Q: What does ML-r²SCAN give for CaPtTeO6 [P312, #149] (remark: without LO-TO splitting)?
A: The top zone-centre optical mode is 677 cm⁻¹.